Bi4O2(SO4)S3 (space group P1); ML-r²SCAN+rVV10; CBM effective mass 0.56 m₀
Cs2InScI6 (space group #12); ML-r²SCAN+U+rVV10; CBM effective mass 1.70 m₀
BaTaSi2PO10 (space group #98); ML-DFT-r2SCAN; CBM effective mass 4.5 m₀
Sr3VCrF13 (space group #2); ML-r²SCAN+U; CBM effective mass 23.0 m₀
zinc orthostannate (space group #65); ML-DFT-r2SCAN; CBM effective mass 0.229 m₀
ScGaCl4 (space group #24); ML-r²SCAN+rVV10; CBM effective mass 2.68 m₀
Li3MnAsO6 (space group #5); ML-r²SCAN+U; CBM effective mass 7.1 m₀
C5H8O5N2 (space group #2); ML-r²SCAN+rVV10; CBM effective mass 5.9 m₀
Cs4CaCd3Cl12 (space group Im-3m); ML-r²SCAN+rVV10; CBM effective mass 0.39 m₀
C5H8BrCuF2NO2 (space group #11); ML-r²SCAN+rVV10; CBM effective mass 28 m₀
Zr2GeO6 (space group #13); ML-HSE06 with spin-orbit coupling where it matters, over all directions; CBM effective mass 1.67 m₀
Ba2YTaO6 (space group Fm-3m); ML-DFT-r2SCAN; CBM effective mass 0.67 m₀
TlGa3Mo2F10 (space group #62); ML-r²SCAN+U; CBM effective mass 1.05 m₀
BaCaCu4O8 (space group Cmmm); ML-DFT-r2SCAN; CBM effective mass 2.26 m₀
Mg2HgTe3 (space group #119); ML-r²SCAN+rVV10; CBM effective mass 0.149 m₀
C17H13N3O2S (space group P-1); ML-r²SCAN+rVV10; CBM effective mass 7.1 m₀
Tl3Ni2TaO6 (space group #12); ML-r²SCAN+U; CBM effective mass 0.40 m₀
ZnScNb2N5 (space group P2/m); ML-DFT-r2SCAN; CBM effective mass 0.68 m₀
PrInO3 (space group P63cm); ML-r²SCAN+U; CBM effective mass 0.38 m₀
Pr2OCl3 (space group #12); ML-r²SCAN+rVV10; CBM effective mass 3.4 m₀
CaMnTeO6 (space group #163); ML-r²SCAN+U; CBM effective mass 7.8 m₀
H27C20Br3O6 (space group P-1); ML-r²SCAN+rVV10; CBM effective mass 13.4 m₀
Na2CuP (space group #63); ML-DFT-r2SCAN; CBM effective mass 0.30 m₀
boron trioxide (space group #206); ML-DFT-r2SCAN; CBM effective mass 0.82 m₀